Values estimated by a neural network (not first-principles results).

When C19H17N (1 0 -2) (#4) is calculated with ML-r2SCAN+rVV10, the IP is 5.01 eV. When B4NP3 (0 1 0) (#31) is calculated with ML-r2SCAN, the IP is 5.03 eV. When NaK3Cs4Br8 (01-15) (#166) is calculated with ML-r2SCAN, the IP is 5.75 eV. We ran ML-r2SCAN on the (121) surface of LiSiBO4 (I-4) and found that its IP is 7.31 eV. We ran ML-r2SCAN on SrCN2 (1 1 2) (#140) and found that its IP is 4.15 eV. We ran ML-r2SCAN+rVV10 on the (001) surface of Na2Si4O9 (P-421m) and found that its IP is 5.00 eV. We ran ML-r2SCAN+rVV10 on HgO (10-12) (#180) and found that its IP is 6.13 eV. We ran ML-r2SCAN on the (10-3) surface of Sc3Al3Si2SnO15 (P21) and found that its IP is 6.97 eV. We ran ML-r2SCAN+rVV10 on K2SiH2F4 (3 1 -1) (#12) and found that its IP is 6.62 eV. We ran ML-r2SCAN+rVV10 on Bi2MgS4 (1 2 1) (#55) and found that its IP is 5.48 eV. We ran ML-r2SCAN+rVV10 on the (010) surface of BaHf2GeS6 (Pmc21) and found that its IP is 5.65 eV. When Cu2CdMg4S6 (1 1 0) (#137) is calculated with ML-r2SCAN, the IP is 4.90 eV. We ran ML-r2SCAN on AlLiSi2C3 (1 1 0) (#131) and found that its IP is 3.95 eV. We ran ML-r2SCAN+D4 on BiAgBr4 (1 0 0) (#13) and found that its IP is 6.66 eV. We ran ML-r2SCAN+rVV10 on Be2ZnSe3 (0 1 0) (#43) and found that its IP is 6.19 eV. When the (110) surface of BaSrCaWO6 (Cm) is calculated with ML-r2SCAN, the IP is 4.47 eV. When RbBaBSnSe4 (1 0 0) (#82) is calculated with ML-r2SCAN, the IP is 4.85 eV. When ZnGe8S (0 5 1) (#44) is calculated with ML-r2SCAN+rVV10, the IP is 4.91 eV. When BeCu2GeS4 (0 1 0) (#7) is calculated with ML-r2SCAN+rVV10, the IP is 5.46 eV. When ZnRb2Cl4 (1 0 0) (#62) is calculated with ML-r2SCAN+rVV10, the IP is 6.44 eV. When Ca4NiO6H2 (0001) (#147) is calculated with ML-r2SCAN+U+rVV10, the IP is 3.46 eV. We ran ML-r2SCAN+D4 on YPN2S (1 0 2) (#99) and found that its IP is 5.44 eV. When the (001) surface of SrZnGa2S5 (P212121) is calculated with ML-r2SCAN, the IP is 5.50 eV. When BiBO3 (11-20) (#173) is calculated with ML-r2SCAN, the IP is 6.07 eV.